Properties predicted by machine learning for real and hypothetical materials (not calculations)

ML-r2SCAN+U+rVV10 run on monoclinic CaMgGe2O6 in C2/c finished: crystal density = 4.3 g cm⁻³